formula & space group & functional & Debye velocity [km/s] \\
\hline
LaNi$_2$Br$_3$ & I4/mmm & ML-r²SCAN & 1.81 \\
Mn8VIn3Sn2S7O16 & Cmcm & ML-r²SCAN & 3.27 \\
PtNiCa$_{2}$N & No. 123 & ML-r²SCAN & 3.08 \\
Hf$_6$RhSn$_2$ & P$\bar{6}$2m & ML-r²SCAN & 2.54 \\
SrMoSbP$_2$ & I$\bar{4}$m2 & ML-r²SCAN & 2.35 \\
SrP2N4 & Cc & ML-r²SCAN & 4.68 \\
MnSnO$_5$ & Cm & ML-r2SCAN+U & 3.20 \\
Sr2AuGa3 & P-6m2 & ML-r²SCAN & 2.24 \\
KSn$_4$S$_8$ & C2/m & ML-r2SCAN+rVV10 & 2.19 \\
ScRh2Ta2 & Pmmn & ML-r²SCAN & 2.51 \\
Mn2FeTaO6 & P1 & ML-r2SCAN+U & 3.65 \\
Li$_7$Ge$_2$ & Cmmm & ML-r²SCAN & 3.79 \\
Mg$_2$PtRhN$_2$ & Pmmm & ML-r²SCAN & 3.30 \\
C$_8$H$_{12}$CaN$_{10}$O$_2$ & R3m & ML-r2SCAN+rVV10 & 2.84 \\
LuO & Fm$\bar{3}$m & ML-r2SCAN+rVV10 & 2.99 \\
Ba$_2$TiOF$_6$ & Cc & ML-r2SCAN+U & 2.75 \\
Sb$_2$Ga$_2$Al$_2$O$_9$ & Pbam & ML-r²SCAN & 4.09 \\
PrPt$_5$ & P6/mmm & ML-r²SCAN & 2.42 \\
BaZrSi$_2$O$_7$ & P4/n & ML-r²SCAN & 3.88 \\
PrGaAl & Pnma & ML-r²SCAN & 3.23 \\
DyAgIn2 & I4/mmm & ML-r²SCAN & 2.26 \\
MnPd(GeO$_3$)$_2$ & R$\bar{3}$ & ML-r²SCAN & 3.82 \\
AlCd$_6$Sn$_6$As$_4$P$_9$ & P2$_1$ & ML-r2SCAN+rVV10 & 2.73 \\
Sc$_4$AlSi$_8$Ir$_3$Pt$_4$ & P$\bar{4}$m2 & ML-r²SCAN & 2.79 \\